PbSe (100)/Ba5Nb4O15 (0001) / ML-r2SCAN+rVV10 (remark: this method failed a lab check) / work of interfacial separation 0.49 J/m^2